Output of a DFT surrogate:

ML-DFT (r2SCAN) predicts that Mn5Pt3 (Cmmm) has a log-log slope of magnetic moment versus volume of 0.52.

ML-r2SCAN+rVV10 gives Hf2NbSe2 (R-3m) a Debye characteristic temperature of 233 K.

ML-r2SCAN+rVV10 predicts that At2 Ca2 Te1 (#164) has an E(VB) − E(VB−1) of 0.003 eV.

ML-DD-RSH-CAM gives a Cl atom occupying an O lattice site (ClO) in Bi2 O10 Se3 (#15) (remark: further charges may be stable) a (0/+1) donor level below the conduction band of 2.97 eV.